Machine-learning estimates, not calculations

Task: estimate the ML-estimated r2SCAN+rVV10 result for Fm-3m ZrN(100) on Pmmn Ag3Sn(001).
Answer: interface separation energy 1.48 J/m²

Task: estimate the ML-estimated r2SCAN+rVV10 result for MoN (11-20) grown on Sb$_2$Te$_3$ (0001) (remark: this method failed a lab check: work of separation).
Answer: interface separation energy 1.39 J/m²

Task: estimate the ML-estimated r2SCAN+rVV10 result for a film of AgMg (110) on 4H-structured SiC (10−10) (remark: this method failed its lab check).
Answer: work of interfacial separation per unit area 2.29 J/m²

Q: What does ML-estimated r2SCAN+rVV10 give for a film of Rh (111) on LaInO$_3$ (001) (remark: this method failed a lab check: a work of adhesion's change between two substrates)?
A: The work of interfacial separation per unit area is 1.94 J/m².